| crystal | symmetry | method | universal anisotropy index |
|---|---|---|---|
| ZnCoNiCu | Pmmm | ML-r2SCAN meta-GGA | 2.81 |
| Zr-Cu-Sn compound ZrCuSn2 | P3m1 | ML-r2SCAN meta-GGA | 0.37 |
| Y2Fe3B4Se12 | P-42m | ML-r2SCAN meta-GGA | 0.270 |
| Sc-Co-Pt-Ga compound Sc2CoPtGa4 | Amm2 | ML-r2SCAN meta-GGA | 0.95 |
| Sc-Mg-In compound Sc4MgIn5 | P4/mmm | ML-r2SCAN meta-GGA | 0.82 |
| Y-Ni-In compound Y2NiIn7 | P-4m2 | ML-r2SCAN meta-GGA | 0.67 |
| SnW2O8 | P213 | ML-r2SCAN meta-GGA | 0.35 |
| Ti4SiSnC2 | P-6m2 | ML-r2SCAN meta-GGA | 0.0284 |